Calculated results with some random noise added

Calculations on the La–Al complex (La_Hf–Al_Hf) in baddeleyite-type HfO₂ with approximate HSE06 hybrid DFT yield a binding energy for Fermi level in the middle of the gap (positive if bound) of 0.21 eV.

With approximate HSE06 hybrid DFT, we obtain for the Si–O complex (Si_Ga–O_P) in zinc-blende GaP a binding energy for O_P (q = +1) + Si_Ga (q = +1) ⇌ (O_P-Si_Ga) (q = +2) (positive if bound) of 0.11 eV.

With approximate HSE06 hybrid DFT, we obtain for Sb on Ge's site next to Sb on Ge's site in rutile GeO2 in P42/mnm a binding energy for Sb_Ge (q = +1) + Sb_Ge (q = +1) ⇌ (Sb_Ge-Sb_Ge) (q = +2) (positive if bound) of -0.54 eV.